Machine-learning estimates, not calculations

Q: What does surrogate r2SCAN+rVV10 give for an orthorhombic NiSi (111)/orthorhombic Ca2Si (011) junction (remark: this method failed a lab check: work of separation)?
A: The work of separation is 2.2 J/m².

Q: What does surrogate r2SCAN+rVV10 give for P63/mmc NiAs(10-11) on F-43m BeS(110) (remark: this method failed a lab check: work of separation)?
A: The work of separation is 0.8 J/m².

Task: estimate the surrogate r2SCAN+rVV10 result for C2/m HgCdO2(11-1) on Fm-3m RbBr(100).
Answer: work of separation 0.4 J/m²

Task: estimate the surrogate r2SCAN+rVV10 result for a cubic ScS (100)/orthorhombic CrB (111) junction.
Answer: work of separation 2 J/m²